Learned estimates of DFT results

ML-DFT (r2SCAN) run on Ag3IrF8 in Cmmm finished: elastic shear modulus = 8.3 GPa
ML-r2SCAN+U run on BaNaCr5O12 in Pmmn finished: elastic shear modulus = 39.5 GPa
ML-DFT (r2SCAN) run on Ho2CO4 in C2/m finished: elastic shear modulus = 60 GPa
ML-r2SCAN+rVV10 run on C14H8Br6 in P21/c finished: elastic shear modulus = 5.4 GPa
ML-DFT (PBEsol) run on Cr4Se3 in I4/mmm finished: elastic shear modulus = 42.1 GPa
ML-DFT (r2SCAN) run on Cs2FeMn2AlO8 in C2/m finished: elastic shear modulus = 36.5 GPa
ML-DFT (r2SCAN) run on Ca2OF5 in C2/m finished: elastic shear modulus = 24.8 GPa
ML-DFT (r2SCAN) run on Gd3Mn4Mg2 in C2 finished: elastic shear modulus = 29.4 GPa
ML-DFT (r2SCAN) run on Y3ReO8 in C2 finished: elastic shear modulus = 60 GPa
ML-r2SCAN+rVV10 run on LaPdSb3 in Pbcm finished: elastic shear modulus = 33.4 GPa
ML-DFT (r2SCAN) run on Sc6Pt5GaMg18 in P4mm finished: elastic shear modulus = 30.0 GPa
ML-r2SCAN+rVV10 run on Y3Ta12Ge10N2 in C2/m finished: elastic shear modulus = 108 GPa
ML-DFT (r2SCAN) run on ScZrTaO6 in P42nm finished: elastic shear modulus = 102 GPa
ML-DFT (PBEsol) run on Hf3Pd2CuInSn2 in P3m1 finished: elastic shear modulus = 62 GPa
ML-DFT (r2SCAN) run on Y3Pd2Sc in P4/mmm finished: elastic shear modulus = 30.5 GPa
ML-DFT (r2SCAN) run on SrRhAsO6 in P312 finished: elastic shear modulus = 50 GPa